Machine-learning estimates, not calculations

Formula	Theory	Remark	Work of separation W_sep [J/m2]
Bi₂Ru₂O₇ (111) grown on hexagonal MoTe₂ (0001)	estimated r2SCAN+rVV10	this method failed a lab check: work of separation	0.59
Sm (0001) grown on K₂PdCl₆ (111)	estimated r2SCAN+rVV10	this method failed a lab check: work of separation	2.64
I4/mmm SrGa4(112) on P63/mmc Ti2AlN(0001)	estimated r2SCAN+rVV10	-	3.1
TiIr₃ (100) grown on Gd₃NbO₇ (010)	estimated r2SCAN+rVV10	this method failed a lab check: work of separation	1.47
ErSb (100) grown on SrPd₂ (100)	estimated r2SCAN+rVV10	-	1.75
HgIn (01-12) grown on YScO₃ (110)	estimated r2SCAN+rVV10	this method failed a lab check: work of separation	0.88
BaMgF₄ (010) grown on cubic ZrO₂ (110)	estimated r2SCAN+rVV10	-	0.93
film of Os (0001) on YAlO₃ (010)	estimated r2SCAN+rVV10	this method failed a lab check: a work of adhesion's change between two substrates	2.16
hexagonal NbN (10-12) grown on In (110)	estimated r2SCAN+rVV10	-	2.66
MgB₂ (10-11) grown on V₆Si₅ (010)	estimated r2SCAN+rVV10	-	3.1
Nb₂C (100) grown on Ti₂O (0001)	estimated r2SCAN+rVV10	-	4.35
PdAs₂ (100) grown on SnO (001)	estimated r2SCAN+rVV10	this method failed a lab check: work of separation	0.65
TiSe₂ (0001) grown on TmTl (111)	estimated r2SCAN+rVV10	-	1.81
La₂O₂Se (0001) grown on SrF₂ (111)	estimated r2SCAN+rVV10	-	1.31
TiRe (111) grown on CaPtF₆ (01-12)	estimated r2SCAN+rVV10	this method failed a lab check: work of separation	4.76
film of Nb (110) on WSi-ended W₅Si₃ (110)	estimated r2SCAN+rVV10	this method has passed no lab check, and failed one on pairs that react	4.77
VB (111) grown on In (110)	estimated r2SCAN+rVV10	-	2.09
TiH₂ (101) grown on Mg₂PN₃ (100)	estimated r2SCAN+rVV10	this method failed a lab check: work of separation	1.25
CaMg₂As₂ (0001) grown on cubic LaAlO₃ (110)	estimated r2SCAN+rVV10	-	1.07
P-3m1 ZrSe2(0001) on C2/c LaNbO4(110)	estimated r2SCAN+rVV10	-	0.46
BaF₂ (110) grown on K₂S₃ (010)	estimated r2SCAN+rVV10	-	0.46
P-421c Pd4Se(100) on Pm-3m Ti3AlN(110)	estimated r2SCAN+rVV10	-	5.32
Hf (0001) grown on LaSF (001)	estimated r2SCAN+rVV10	this method failed a lab check: work of separation	2.08
YPt₃ (111) grown on K₂S (111)	estimated r2SCAN+rVV10	this method failed a lab check: work of separation	0.72
Fm-3m BaO(100) on I-42d CuAlTe2(001)	estimated r2SCAN+rVV10	-	0.42
CsH (110) grown on CuBr (110)	estimated r2SCAN+rVV10	-	0.36
PtSi (011) grown on Ca₂ZnN₂ (001)	estimated r2SCAN+rVV10	this method failed a lab check: work of separation	2.08
TiPtGe (100) grown on cubic CdS (100)	estimated r2SCAN+rVV10	-	1.93
Ru₅Si₃ (110) grown on CuInS₂ (110)	estimated r2SCAN+rVV10	this method failed a lab check: work of separation	2.21
Ni₃P (110) grown on Ir (100)	estimated r2SCAN+rVV10	-	3.96
TaP (103) grown on CrB (111)	estimated r2SCAN+rVV10	-	2.94
Sr (10-10) grown on Y₅Ge₃ (0001)	estimated r2SCAN+rVV10	-	1.38